Mg₃Zr₆Sc₅Cr₃Pd₂ (I-4m2) by ML-DFT (r2SCAN) -> maximum plasma energy ħω_p 2.31 eV
intermetallic La₃IrAu₂Pd₃ (P-62m) by ML-DFT (r2SCAN) -> maximum plasma energy ħω_p 3.41 eV
YMnGe (yttrium manganese germanide) (P4/nmm) by ML-DFT (r2SCAN) -> maximum plasma energy ħω_p 1.06 eV
La₂Co₆GeB (I4mm) by ML-DFT (r2SCAN) -> maximum plasma energy ħω_p 2.16 eV
intermetallic LaPt₉Bi₂ (P4/mmm) by ML-DFT (r2SCAN) -> maximum plasma energy ħω_p 2.75 eV
intermetallic ScNi₂ (C2/m) by ML-DFT (r2SCAN) -> maximum plasma energy ħω_p 3.76 eV
intermetallic Co₅Pt₂ (C2/m) by ML-DFT (r2SCAN) -> maximum plasma energy ħω_p 6.02 eV
intermetallic Co₄FeBi (P4/mcc) by ML-DFT (r2SCAN) -> maximum plasma energy ħω_p 5.00 eV
Ba12ZnCo3N12O2 (R-3) by ML-DFT (r2SCAN) -> maximum plasma energy ħω_p 0.62 eV
Mg₂Ta₃TiMnBi₂ (P4/mbm) by ML-DFT (r2SCAN) -> maximum plasma energy ħω_p 3.19 eV
CdInFe₁₅Si (cadmium indium iron silicide) (P4/mmm) by ML-DFT (r2SCAN) -> maximum plasma energy ħω_p 4.60 eV
intermetallic Sc₂Pd₄In₃ (P-3m1) by ML-DFT (r2SCAN) -> maximum plasma energy ħω_p 4.29 eV